- Cs5K2Cu2As8P (P-1), at 300 K: ML-r²SCAN+rVV10 isotopically pure lattice thermal conductivity 0.36 W/(m K)
- Ba4In9Ga8Cu3 (No. 2): ML-rev-vdW-DF2 predicted band gap 0.00 eV
- Au (001) on top of GeO2 (110) (rutile type): ML-r²SCAN+rVV10 (remark: this method failed a lab check) work of separation 0.89 J/m²
- ZrFe10B3 (No. 225): ML-DFT (PBEsol) energy of formation -0.23 eV per atom
- amorphous N48B52 (2.618 g/cm3): ML-r²SCAN+rVV10 (remark: a learned potential made the glass) formation energy -0.87 eV/atom
- interface of InAlAs (62.5% In) with InGaP (62.5% In), (001) orientation, at the in-plane lattice constant of GaAs: ML-HSE06 with spin–orbit coupling (remark: this method failed a lab check) hole barrier from the first layer into the second 0.46 eV
- YNb3N4 (No. 221): ML-DFT (PBEsol) resistivity at 300 K 30.1 μΩ cm
- InGeAsS (No. 186), As-on-S antisite defect (As_S), in the growth that favours it most: ML-r²SCAN+rVV10 with HSE06 band edges (remark: further charges may be stable) formation energy with Fermi level in mid gap 0.39 eV